Al2CrF9 (P-3m1) by ML-r2SCAN+U → C13 86 GPa
Er7Ni2Te2 (Imm2) by ML-r²SCAN → C13 46 GPa
PdPt3Cu2 (P-3m1) by ML-r²SCAN → C13 141 GPa
HgMnGa4Se8 (P-4) by ML-r2SCAN+rVV10 → C13 33 GPa
Zr3Ge (I4/mmm) by ML-r²SCAN → C13 82 GPa
LaCo3Ge2 (P63/mmc) by ML-r²SCAN → C13 67 GPa
CrMoF6 (Pnma) by ML-r2SCAN+U → C13 30 GPa
AcMnTeO6 (Cc) by ML-r2SCAN+U and HSE06 → C13 84 GPa
Cd15Be4GaS20 (P1) by ML-r²SCAN → C13 48 GPa
Mg3B3W3N11 (Pbam) by ML-r²SCAN → C13 71 GPa
Sr2NiPt3Si2 (P3m1) by ML-r²SCAN → C13 43 GPa
Y2NiZnC (P4/nmm) by ML-r²SCAN → C13 58 GPa